amorphous SrHfLuNbOx (Sr:Hf:Lu:Nb = 57:24:12:7)
functional: ML-r2SCAN meta-GGA
remark: a learned potential made the glass
total dielectric constant (electronic + ionic): 14.6

InAlAs2(110) with a Ti3Ir overlayer
functional: ML-r2SCAN meta-GGA
interface energy per unit area: 0.27 J/m^2

largely disordered LaRu on amorphous HfO2 with 7 O/nm² between them
functional: ML-r2SCAN meta-GGA
remark: a learned potential made the glass
unrelaxed Wad: 3.34 J/m^2

S2W in #194, nitrogen-on-sulfur substitution (N_S)
functional: an ML model of the study of a defect (r²SCAN+rVV10, against HSE06's band edges)
remark: further charges may be stable
defect formation energy (DFE) with EF at the center of the band gap, under defect-favoring growth conditions: 0.86 eV